| formula | symmetry | case | method | remark | result |
|---|---|---|---|---|---|
| Li3HSe2O8(20-1) slab | #15 | from the bulk band edges | ML-DFT (r2SCAN) | - | electron affinity 3.60 eV |
| Pb3(BrO3)2Cl4 | C2/c | - | ML-DFT (r2SCAN) | - | elastic tensor component C12 17 GPa |
| WMnCr2S6 | #147 | - | ML-r²SCAN+rVV10 | - | E(lowest non-FM order) − E(FM) -15 meV per magnetic atom |
| YWO4I | C2 | - | ML-r²SCAN shifted to the HSE06 gap | - | α_dir(589 nm) 0.0 per μm |
| RuPdAl2 | Pmma | - | ML-DFT (r2SCAN) | - | magnitude of the spin polarisation P at the Fermi energy 3.2 % |
| BaAl2O7B2 | #155 | interstitial H (H_i), at the allowed chemical potentials that minimize its formation energy | ML-r²SCAN with HSE06 band edges | further charges may be stable | E_f(q = +1, E_F = E_VBM) -1.85 eV |
| VPdCa | #44 | - | ML-DFT (r2SCAN) | - | imaginary dielectric function ε_2 (interband only) at 5 eV 5.50 |
| PdOsS3 | Pca21 | - | ML-r²SCAN+rVV10 | - | imaginary dielectric function ε_2 (interband only) at 2 eV 15.0 |
| ZrZnS2 | #38 | - | ML-DFT (r2SCAN) | - | elastic tensor component C11 187 GPa |
| W3Sb2O12 | #5 | - | ML-r²SCAN+U | - | refractive index anisotropy (Δn) 0.132 |
| amorphous C92Hf8 at 2.781 g/cm³ | - | - | ML-r²SCAN+rVV10 | a learned potential made the glass; the potential biases the coordination | average coordination number Z 3.6 |
| CoFeYB2 | #119 | - | ML-DFT (r2SCAN) | - | net magnetization 0.108 μB per atom |
| Au3Y6Te2 | #12 | neutral Y-site vacancy (VY), at the Y-rich extreme | ML-DFT (r2SCAN) | - | net moment change 0.00 μ_B |
| Hf3Y6CsN9 | #139 | - | ML-DFT (r2SCAN) | - | imaginary dielectric function ε_2 (interband only) at 5 eV 4.65 |
| Ni16Pr2Li | #160 | - | ML-DFT (r2SCAN) | 4f moments left out | magnitude of the spin polarisation P at the Fermi energy 65.4 % |
| a-Si0.62Al0.26Hf0.12O1.87 | - | - | ML-r²SCAN+rVV10 | a learned potential made the glass | average bond distance 1.733 Å |